Machine-learning estimates, not calculations

According to ML-HSE06, a nearest-neighbor pair of Zn on the Ge site and Ga substituting for Ge in diamond-cubic Ge has a binding energy associated with Ga_Ge(-1) + Zn_Ge(-2) + 2 h⁺ → Ga_Ge–Zn_Ge(-1) of -0.11 eV.
At the ML-HSE06 level, the 1NN complex of a single Si interstitial with Zr occupying one Si site in α-quartz SiO2 (remark: shallow levels aren't counted) shows a transition level above valence band (+3/+2) of 0.12 eV.
At the ML-HSE06 level, a nearest-neighbor pair of tantalum on the zirconium site and silicon at an oxygen site in HfZrO4 in Pc (an ordered alloy) (remark: shallow levels aren't counted) shows a -1/-3 level, VBM-referenced of 5.09 eV.
At the ML-HSE06 level, a nearest-neighbor pair of substitutional tungsten on the zirconium sublattice and a Ga_Zr substitution in monoclinic ZrO2 in P21/c shows a binding energy (positive if they attract) (Fermi level at mid-gap) of 0.74 eV.
According to ML-estimated HSE06, one P atom in place of a host N atom immediately neighbouring Ge occupying one Si site in Si2N2O in Cmc21 (remark: shallow levels aren't counted) has a 0/-2 level, VBM-referenced of 5.04 eV.
At the ML-estimated HSE06 level, the Si_Al-W_Al complex in α-Al2O3 in R-3c (remark: shallow levels aren't counted) shows a transition level below conduction band (+2/+1) of 3.32 eV.
According to ML-predicted HSE06, a complex of cobalt in place of one carbon atom and interstitial hydrogen in 3C-SiC (remark: shallow levels aren't counted) has a transition level above valence band (+1/0) of 0.93 eV.
According to surrogate r2SCAN, Fe on interstitial sites in charge state +2 in C (diamond-cubic) has an energy barrier for diffusion (excluding formation) of 1.86 eV.